# Estimates from a network trained on simulations for known or invented materials (not first-principles results)

Sr2ZnIrO6 (Fm-3m), neutral O vacancy, O-rich by ML-r2SCAN => formation enthalpy 2.8 eV
AgAuCdSiTe4 (I-4), neutral Au vacancy, Au-rich by ML-r2SCAN => formation enthalpy 0.1 eV
NiZnSn intermetallic (F-43m, No. 216), neutral vacancy on the Ni sublattice (V_{Ni}), Ni-rich growth conditions by ML-r2SCAN => formation enthalpy 0.7 eV
Ca5Zn2Sn intermetallic (I4/mcm, No. 140), neutral vacancy on the Sn sublattice (V_{Sn}), Sn-rich growth conditions by ML-r2SCAN => formation enthalpy 3.0 eV